Every entry in this file is a machine-learned estimate of what the listed functional would return, not a calculated or measured result. Some random noise has been added.

For a layer of Ru(0001) on a substrate of Ni2B(101) (CuAl2 structure) with 1.3e15 Cl atoms per square centimetre sandwiched between them (remark: not checked against measurements), the relaxed adhesion energy (work per area to split the interface, minimized over which surface keeps the impurity) expected from estimated r2SCAN is 1.8 J/m².
Next is Au(001) on VC(001) (rock salt structure) with Cr at 10.6 atoms per nm² where the two meet (remark: not checked against measurements), where estimated r2SCAN puts the work of separation after relaxation at about 2.7 J/m².
The predicted relaxed work of adhesion for Re(0001) on TiC(110) (rock salt structure) with S at a dose of 5.3e14 cm^-2 where the two meet (remark: this method has passed no lab check, and failed one on pairs that react), using estimated r2SCAN+rVV10, is 2.28 J/m².
Our estimated r2SCAN estimate of the relaxed work of separation (impurity left on the energetically preferred surface) for an interface holding O at a coverage of 0.60 ML between Ta(110) and tetragonal zirconia-type HfO2(001) (remark: not checked against measurements) is 1.1 J/m².
For the relaxed separation work for the interface between La(001) and La2O3(0001) (A-type sesquioxide structure) containing 3.7e14 C atoms per square centimetre (remark: not checked against measurements), the estimated r2SCAN value is about 1.2 J/m².
Method: estimated r2SCAN+rVV10; property: work of adhesion (energy per area to part the interface into relaxed surfaces, leaving the impurity where the energy is lower); structure: Mg(0001) deposited over a sheet density of 1.3e15 C atoms per cm² on Mo2C(111) (ζ-Fe2N structure) (remark: this method has passed no lab check, and failed one on pairs that react); value: 2.37 J/m2.
Note that the estimated r2SCAN+rVV10 separation energy per unit area (after relaxation, impurity kept on the side that minimizes the energy) for La(111)/Al-ended 312 MAX-type Ti3AlC2(0001) with F at a dose of 1.2e15 cm^-2 between film and substrate (remark: this method has passed no lab check, and failed one on pairs that react) is about 0.56 J/m2.
